Surrogate-model predictions

HfO2 (space group Pca21), complex of Y in place of one Hf atom and an extra, interstitial Na atom; ML-HSE06; neutral binding energy 5.37 eV